{"formula": "Ti₁₈S₁₉", "sg": "Cm", "case": "Ti_S + S_Ti antisite pair, charge: 0", "xc": "ML-r²SCAN", "energy to exchange two nearby atoms [eV]": 5.30}
{"formula": "orthorhombic PrScO₃(100)/hexagonal CdS(10-10) heterojunction, coincidence cell 2", "xc": "ML-r2SCAN+rVV10 with HSE06 band edges", "remark": "4f levels left out", "valence offset (film less substrate) [eV]": -1.22}
{"formula": "NiMg₂N₂", "sg": "I4/mmm", "case": "(100) slab, from the bulk band edges", "xc": "ML-HSE", "ionization potential [eV]": 4.80}
{"formula": "Zn₃Be₃SiSe₈", "sg": "R-3c", "xc": "ML-r²SCAN", "shear modulus [GPa]": 31.1}
{"formula": "amorphous W–S (24 at.% W and 76 at.% S)", "xc": "ML-r2SCAN+rVV10", "remark": "a learned potential made the glass", "density [g/cm³]": 4.68}
{"formula": "P-3m1 BaMg2As2(10-11) on P63/mmc WSe2(0001)", "xc": "ML-r2SCAN+rVV10 with HSE06 band edges", "valence offset (film less substrate) [eV]": 0.92}
{"formula": "YB₁₂/Si(001) metal-semiconductor junction", "xc": "ML-r2SCAN with HSE06 band edges", "remark": "this method failed a lab check", "electron barrier [eV]": 0.39}
{"formula": "amorphous La₀.₄₂Te₀.₃₉Ga₀.₁₅Ti₀.₀₄Ox", "xc": "ML-r²SCAN", "remark": "a learned potential made the glass", "static dielectric constant": 17.9}
{"formula": "GaSrNaF₆", "sg": "P2₁2₁2₁", "xc": "ML-r²SCAN", "bulk modulus [GPa]": 53}
{"formula": "Pt₃Pb/BeTe(001) metal-semiconductor junction", "xc": "ML-r2SCAN with HSE06 band edges", "remark": "this method failed a lab check", "electron barrier [eV]": 1.85}
{"formula": "amorphous Ga2Ti2O7 on InAlAs2", "xc": "ML-r2SCAN with hybrid band edges", "remark": "a learned potential made the glass; this method failed a lab check", "electron barrier [eV]": 0.71}
{"formula": "PtTe₂ monolayer contacted by TiS₂", "xc": "ML-r2SCAN+rVV10", "unrelaxed work of separation [J/m²]": 0.31}